SiTe5Mo2W2S8 (space group Pc) by ML-r2SCAN+rVV10 (remark: without LO-TO splitting) → highest Γ-point phonon frequency 541 cm-1
Al3SbTe3 (space group Pm) by ML-r2SCAN+rVV10 (remark: without LO-TO splitting) → highest Γ-point phonon frequency 375 cm-1